{"compound": "Ca₂YCu₂", "space_group": "P4/mbm", "method": "ML-r²SCAN", "daylight through a 10 nm film [%]": 35.5}
{"compound": "TiAl₂Ir", "space_group": "Ama2", "method": "ML-r²SCAN", "daylight through a 10 nm film [%]": 22.1}
{"compound": "ScNB₄", "space_group": "Cmmm", "method": "ML-r²SCAN", "daylight through a 10 nm film [%]": 47.6}
{"compound": "Zr3PdN", "space_group": "Pm-3m", "method": "ML-r²SCAN", "daylight through a 10 nm film [%]": 26.2}